| Crystal | Functional | Remark | Electron barrier from the first layer into the second [eV] |
|---|---|---|---|
| SrSnO₃/KₓNa₁₋ₓSbO₃ (x = 0.5) heterojunction on a (001) Sr₀.₅Ca₀.₅TiO₃ substrate | an ML model of a dielectric-dependent hybrid with spin–orbit coupling | this method failed a lab check | -2.24 |
| β-(InₓGa₁₋ₓ)₂O₃ (x = 0.125)/β-Al₁.₂₅In₀.₂₅Ga₀.₅O₃ heterojunction on a (010) β-Ga₂O₃ substrate | an ML model of a dielectric-dependent hybrid with spin–orbit coupling | this method failed a lab check | 0.98 |
| SrHfₓTi₁₋ₓO₃ (x = 0.5)/KₓAg₁₋ₓTaO₃ (x = 0.5) heterojunction on a (001) AgNbO₃ substrate | an ML model of a dielectric-dependent hybrid with spin–orbit coupling | this method failed a lab check | -0.82 |
| β-Al0.75Ga1.25O3/β-Al0.75In0.25GaO3 on β-Al0.5In0.25Ga1.25O3(010) | an ML model of a dielectric-dependent hybrid with spin–orbit coupling | this method failed a lab check | -0.24 |
| LaGaₓSc₁₋ₓO₃ (x = 0.75)/KTaO₃ heterojunction on a (001) CaSnO₃ substrate | an ML model of a dielectric-dependent hybrid with spin–orbit coupling | this method failed a lab check | -2.75 |
| AgTaO3/PbSn0.25Ti0.75O3 on BiSc0.75In0.25O3(001) | an ML model of a dielectric-dependent hybrid with spin–orbit coupling | this method failed a lab check | -0.38 |
| BaZrₓTi₁₋ₓO₃ (x = 0.5)/Ba₀.₅Sr₀.₅Zr₀.₅Ge₀.₅O₃ heterojunction on a (001) La₀.₅Y₀.₅ScO₃ substrate | an ML model of a dielectric-dependent hybrid with spin–orbit coupling | this method failed a lab check | 1.99 |
| β-(AlₓGa₁₋ₓ)₂O₃ (x = 0.125)/β-Al₀.₇₅In₀.₅Ga₀.₇₅O₃ heterojunction on a (010) β-Al₀.₂₅In₀.₂₅Ga₁.₅O₃ substrate | an ML model of a dielectric-dependent hybrid with spin–orbit coupling | this method failed a lab check | -0.22 |